Compound	Theory	Remark	E_form [eV/atom]
melt-quenched amorphous Na16C70N14 (2.510 g/cm3)	ML-r2SCAN+rVV10	a learned potential made the glass	0.13